Estimated by a model fitted to DFT

A complex of silver in place of one yttrium atom and aluminum at an yttrium site in cubic Y2O3 was studied in ML-HSE06, where its binding energy (positive if they attract) (Ag_Y(-2) + Al_Y(0) → Ag_Y–Al_Y(-2)) equals 0.38 eV.
Within estimated HSE06, the first-neighbour pair formed by one Sc atom in place of a host Si atom and substitutional Be on the Si site in 3C-SiC [F-43m] is found to have a binding energy (positive if they attract) (Be_Si(0) + Sc_Si(0) → Be_Si–Sc_Si(0)) of 0.89 eV.
Within estimated r2SCAN, P(i) in charge state +1 in polar orthorhombic HfO2 is found to have a migration energy of 1.1 eV.
The nearest-neighbour configuration of an extra O atom between lattice sites and Hf on the Ca sublattice in fluorite CaF2 was studied in ML-predicted HSE06 (remark: shallow levels aren't counted), where its E(+1/0) − E_VBM equals 3.63 eV.
Scandium in place of one gallium atom next to yttrium substituting for gallium in zinc-blende GaAs was studied in ML-predicted HSE06, where its binding energy (positive if they attract) (Sc_Ga(0) + Y_Ga(0) → Sc_Ga–Y_Ga(0)) equals -0.01 eV.
An extra Cu atom between lattice sites next to interstitial Fe in β-Ga2O3 was studied in surrogate HSE06, where its binding energy (positive if they attract) (Cu_i(-1) + Fe_i(0) → Cu_i–Fe_i(-1)) equals 0.46 eV.
Mn substituting for Al immediately neighbouring substitutional La on the Al site in wurtzite AlN [P63mc] was studied in surrogate HSE06, where its binding energy of the complex formed via La_Al(0) + Mn_Al(+2) → La_Al–Mn_Al(+2) equals 0.37 eV.
Within surrogate HSE06, Pt_int carrying total charge +1 in Si2N2O (orthorhombic) is found to have a migration barrier of 0.61 eV.
The S_O-Fe_i pair in wurtzite ZnO was studied in ML-predicted HSE06 (remark: shallow levels aren't counted), where its transition level above valence band (+2/+1) equals 1.36 eV.
Interstitial Cr immediately neighbouring N substituting for O in α-quartz SiO2 [P3221] was studied in ML-HSE06, where its binding energy associated with N_O(-1) + Cr_i(0) → N_O–Cr_i(-1) equals 0.6 eV.
Zn on the Ga sublattice directly beside the Zn-on-Ga substitution in zinc-blende GaP was studied in ML-estimated HSE06, where its complex binding energy for total charge 0 equals 0.04 eV.
Interstitial Cu next to interstitial N in HfSiO4 [I41/amd] was studied in ML-estimated HSE06, where its defect-pair binding energy for Cu_i(+1) + N_i(-1) → Cu_i–N_i(0) equals 1.24 eV.
The first-neighbour pair formed by N at a site normally held by O and Ga on the Ti sublattice in anatase (TiO2) was studied in ML-predicted HSE06, where its binding energy (positive if they attract) (Ga_Ti(-1) + N_O(+7) → Ga_Ti–N_O(+6)) equals 1.32 eV.
Within ML-estimated HSE06, a complex of an extra Ni atom between lattice sites and K substituting for Sr at nearest-neighbour separation in tetragonal SrTiO3 is found to have a binding energy, neutral complex from neutral partners of 2.73 eV.
Within ML-HSE06, the Co_Si substitutional defect and Cr at an interstitial site side by side in SiGe, ordered as zinc blende (the real alloy is random) (remark: shallow levels aren't counted) is found to have a ε(0/-1) referenced to the valence band edge of 1.07 eV.
Be at an interstitial site with substitutional F on the O site as its nearest neighbour in θ-Al2O3 was studied in ML-predicted HSE06 (remark: shallow levels aren't counted), where its ε(+1/-1) above the valence band maximum equals 5.93 eV.
Within ML-predicted HSE06, a single As atom replacing S and a single Ti atom replacing Mo side by side in bulk 2H-MoS2 (remark: shallow levels aren't counted) is found to have a +1/0 ionization level above the VBM of 0.06 eV.
The Te_Ge-Co_i pair in germanium was studied in estimated HSE06, where its binding energy in the neutral charge state equals -0.12 eV.
Within estimated HSE06, a complex of the Cl-on-Sb substitution and a single Sc atom replacing Ga at nearest-neighbour separation in zinc-blende GaSb is found to have a E_B (neutral) of 0.65 eV.
W occupying one B site immediately neighbouring the Na-on-B substitution in bulk hexagonal BN was studied in estimated HSE06, where its energy gain upon Na_B(0) + W_B(+2) → Na_B–W_B(+2) equals 2.51 eV.
Within ML-estimated HSE06, Be on W's site next to P on W's site in tungstenite (WS2) [P63/mmc] (remark: shallow levels aren't counted) is found to have a position of the 0/-1 level above the VBM of 0.21 eV.
One F atom in place of a host Si atom adjacent to the Li_i defect in silicon was studied in surrogate HSE06, where its pair binding energy for a Fermi level at the conduction band's bottom equals 1.46 eV.
A Cl atom at an interstitial site beside Ga in place of one C atom in diamond was studied in surrogate HSE06 (remark: shallow levels aren't counted), where its E(0/-1) − E_VBM equals 4.15 eV.
Ta on Zr's site next to Zn on Zr's site in baddeleyite (ZrO2) was studied in surrogate HSE06, where its binding energy evaluated at the conduction band's bottom equals 0.16 eV.
Within ML-r2SCAN, vacancy-mediated Si diffusion in TaN [P-6m2] (WC-type, on N's site, paired with a vacancy of N) is found to have a diffusion barrier of 5.17 eV.
Within ML-predicted HSE06, Ag at an In site paired with Sc on the Ga site in InGaZnO4 [P2/m] (an ordered alloy) is found to have an energy released by the reaction Ag_In(0) + Sc_Ga(0) → Ag_In–Sc_Ga(0) of 0.11 eV.
A P_N substitution paired with Y in place of one Ga atom in wurtzite GaN [P63mc] was studied in ML-estimated HSE06 (remark: shallow levels aren't counted), where its +4/+1 thermodynamic level (from VBM) equals 0.13 eV.
Substitutional Be on the Zn sublattice diffusing with a Zn vacancy in the -2 charge state in ZnSe (zinc-blende) was studied in ML-predicted HSE06, where its migration barrier equals 1.5 eV.
A complex of Be at a Zr site and interstitial H in zircon, ZrSiO4 was studied in ML-HSE06 (remark: shallow levels aren't counted), where its +2/+1 thermodynamic level (from VBM) equals 0.11 eV.
Within ML-predicted HSE06, the nearest-neighbour configuration of a single Ti atom replacing Hf and one Lu atom in place of a host Zr atom in HfZrO4 [Pc] (an ordered alloy) (remark: shallow levels aren't counted) is found to have a transition level above valence band (0/-1) of 0.71 eV.
Au on Ag moving with a neighbouring V_Ag in fcc Ag was studied in surrogate r2SCAN, where its migration enthalpy equals 0.72 eV.
Within surrogate HSE06, the Li_i defect with Mg at a site normally held by In as its nearest neighbour in bixbyite In2O3 [Ia-3] is found to have a fixed-charge binding energy (q = 0) of 0.64 eV.